These calculated values have been blurred a little, so none is exact

According to approximate HSE06 hybrid DFT, a defect pair of interstitial F and Pt on a lattice site (F_i–Pt_Si) in diamond cubic Si in Fd-3m, #227 has a binding energy (Fermi level in the middle of the gap, positive means attraction) of 0.83 eV.
According to approximate HSE06 hybrid DFT, a defect pair of a Si vacancy defect and Al at the Si position (VSi–AlSi) in 3C-SiC in F-43m, #216 (remark: Al_Si–v_Si(-1) can rearrange into a lower defect; Al_Si–v_Si can rearrange into a lower defect; v_Si can rearrange into a lower defect) has a binding energy (Al_Si^{-} + Vac_Si^{0} → (Al_Si-Vac_Si)^{-}, positive means attraction) of -0.13 eV.
According to approximate HSE06 hybrid DFT, a defect pair of P at the Si position and N at the O position (PSi–NO) in zircon-type HfSiO4 has a binding energy (N_O^{+} + P_Si^{+} → (N_O-P_Si)^{2+}, positive means attraction) of -0.35 eV.
At the approximate HSE06 hybrid DFT level, a defect pair of Sr at the Hf position and C at the O position (SrHf–CO) in monoclinic ordered Hf0.5Zr0.5O2 in Pc, #7 (an ordered alloy) shows a binding energy (C_O^{-} + Sr_Hf^{2-} → (C_O-Sr_Hf)^{3-}, positive means attraction) of -0.23 eV.
At the approximate HSE06 hybrid DFT level, a defect pair of Hf at the Al position and C at the N position (HfAl–CN) in 2H-AlN shows a binding energy (C_N^{-} + Hf_Al^{+} → (C_N-Hf_Al)^{0}, positive means attraction) of 0.67 eV.
At the approximate HSE06 hybrid DFT level, Al on Si's site next to N on O's site in α-quartz SiO2 in P3221 shows a binding energy (neutral defects, positive means attraction) of 1.74 eV.
At the approximate HSE06 hybrid DFT level, a defect pair of an In vacancy defect and S at the As position (VIn–SAs) in CuAu-I ordered In0.5Ga0.5As in P-4m2, #115 (an ordered alloy) (remark: v_In can rearrange into a lower defect) shows a binding energy (S_As^{+} + Vac_In^{-} → (S_As-Vac_In)^{0}, positive means attraction) of 0.56 eV.
At the approximate HSE06 hybrid DFT level, a defect pair of O at the N position and Mg at the Si position (ON–MgSi) in β-Si3N4 in P63/m, #176 (remark: the host may rearrange around O_N(0)) shows a binding energy (neutral defects, positive means attraction) of 5.17 eV.
At the approximate HSE06 hybrid DFT level, a defect pair of interstitial H and interstitial H (H_i–H_i) in cuprite Cu2O shows a binding energy (neutral defects, positive means attraction) of 1.4 eV.
According to approximate HSE06 hybrid DFT, a defect pair of Ta at the Hf position and Mg at the Hf position (TaHf–MgHf) in monoclinic HfO2 in P21/c, #14 has a binding energy (Mg_Hf^{2-} + Ta_Hf^{-} → (Mg_Hf-Ta_Hf)^{3-}, positive means attraction) of -0.27 eV.
According to approximate HSE06 hybrid DFT, a defect pair of Sn at the Ga position and Hf at the Ga position (SnGa–HfGa) in monoclinic Ga2O3 has a binding energy (Fermi level at the conduction band minimum, positive means attraction) of -0.53 eV.
According to approximate HSE06 hybrid DFT, a defect pair of an O vacancy defect and an O vacancy defect (VO–VO) in wurtzite BeO in P63mc, #186 (remark: v_O–v_O(-4) may not be converged) has a binding energy (Vac_O^{2-} + Vac_O^{2-} → (Vac_O-Vac_O)^{4-}, positive means attraction) of 0.52 eV.
According to approximate HSE06 hybrid DFT, Li on Zn's site next to Li on Zn's site in InGaZnO4 in P2/m (an ordered alloy) (remark: the host may rearrange around Li_Zn–Li_Zn(0)) has a binding energy (Li_Zn^{0} + Li_Zn^{0} → (Li_Zn-Li_Zn)^{0}, positive means attraction) of 0.53 eV.
At the approximate HSE06 hybrid DFT level, a defect pair of Hf at the Zr position and Ca at the Zr position (HfZr–CaZr) in monoclinic ZrO2 (remark: the host may rearrange around Ca_Zr–Hf_Zr(0); the host may rearrange around Ca_Zr(0)) shows a binding energy (neutral defects, positive means attraction) of -0.02 eV.
At the approximate HSE06 hybrid DFT level, C on Al's site next to Y on Al's site in α-Al2O3 in R-3c shows a binding energy (C_Al^{2+} + Y_Al^{0} → (C_Al-Y_Al)^{2+}, positive means attraction) of 0.19 eV.
At the approximate HSE06 hybrid DFT level, a defect pair of Sb at the Sn position and Ga at the Sn position (SbSn–GaSn) in tetragonal rutile SnO2 shows a binding energy (Ga_Sn^{+} + Sb_Sn^{+} → (Ga_Sn-Sb_Sn)^{2+}, positive means attraction) of 0.07 eV.
According to approximate HSE06 hybrid DFT, a defect pair of Sr at the La position and Ca at the La position (SrLa–CaLa) in rhombohedral LaAlO3 has a binding energy (neutral defects, positive means attraction) of 0.62 eV.
At the approximate HSE06 hybrid DFT level, Cd on Ga's site next to interstitial Be in wurtzite GaN in P63mc shows a binding energy (Cd_Ga^{-} + Be_i^{2+} → (Cd_Ga-Be_i)^{+}, positive means attraction) of 1.52 eV.
At the approximate HSE06 hybrid DFT level, a defect pair of an As vacancy defect and Sn at the Ga position (VAs–SnGa) in zinc-blende GaAs (remark: Sn_Ga–v_As can rearrange into a lower defect; v_As can rearrange into a lower defect) shows a binding energy (neutral defects, positive means attraction) of 1.67 eV.
At the approximate HSE06 hybrid DFT level, F on O's site next to Si on Ge's site in rutile GeO2 in P42/mnm shows a binding energy (neutral defects, positive means attraction) of 0.12 eV.
At the approximate HSE06 hybrid DFT level, a defect pair of interstitial F and P on a lattice site (F_i–P_Ge) in diamond-cubic Ge in Fd-3m, #227 shows a binding energy (neutral defects, positive means attraction) of 1.02 eV.
According to approximate HSE06 hybrid DFT, a defect pair of interstitial H and F at the O position (H_i–F_O) in cubic Y2O3 has a binding energy (neutral defects, positive means attraction) of 4.08 eV.